We used a machine-learned model to estimate what the named method would give for every value below; these are not calculations or measurements. Some random noise has been added.

For a system consisting of a pair of adjacent defects in silicon comprising S on the Si sublattice and one Cl atom in an interstitial position, the estimated HSE06 pair binding energy (neutral charge states, negative if unbound) is 1.7 eV.
We consider the 1NN complex of Ta substituting for Si with one Se atom in place of a host Ge atom in SiGe, for which the estimated HSE06 neutral binding energy (referenced to the two isolated neutral defects, positive if pairing is favoured) is 1.57 eV.
When the defect in silicon made by adding an extra Cl atom between lattice sites to the S4V cluster (remark: all defects neutral) is treated with estimated HSE06, the stepwise interstitial binding energy is 1.9 eV.
Result for a pair of adjacent defects in SiGe, ordered as zinc blende (the real alloy is random) comprising an extra H atom between lattice sites and Pd substituting for Ge, estimated HSE06 level, binding energy (separated minus paired, all defects neutral): 1.80 eV.
